Surrogate-model predictions

When a film of trigonal magnesium iodide (01-11) on cubic sodium fluoride (100) is calculated with estimated r2SCAN+rVV10, the work per unit area to separate the interface into two free surfaces is 0.35 J/m².
We ran estimated r2SCAN+rVV10 on Pm-3m TiRu(110) on Pnma SrY2O4(001) (remark: this method failed a lab check: work of separation) and found that its work per unit area to separate the interface into two free surfaces is 1.84 J/m².
We ran estimated r2SCAN+rVV10 on a film of cubic barium stannate (110) on tetragonal bismuth oxyiodide (001) and found that its work per unit area to separate the interface into two free surfaces is 0.34 J/m².
We ran estimated r2SCAN+rVV10 on P63/mcm Hf5Al3N(10-10) on Pnma SrHfO3(001) (remark: this method failed a lab check: work of separation) and found that its work per unit area to separate the interface into two free surfaces is 1.81 J/m².
We ran estimated r2SCAN+rVV10 on a film of cubic lanthanum phosphide (100) on trigonal BaMg2P2 (10-11) and found that its work per unit area to separate the interface into two free surfaces is 1.03 J/m².
We ran estimated r2SCAN+rVV10 on a film of trigonal Li2CeP2 (0001) on half-Heusler LiAlGe (110) and found that its work per unit area to separate the interface into two free surfaces is 0.62 J/m².
We ran estimated r2SCAN+rVV10 on a film of hexagonal tantalum diboride (10-12) on orthorhombic scandium monosilicide (010) and found that its work per unit area to separate the interface into two free surfaces is 2.64 J/m².
We ran estimated r2SCAN+rVV10 on a film of hexagonal iron monostannide (20-21) on tetragonal niobium arsenide (101) and found that its work per unit area to separate the interface into two free surfaces is 2.07 J/m².